ML-DFT (r2SCAN) predicts that Ba4Ca3ScPd7 (I-43d) has a predicted band gap of 0.0 eV.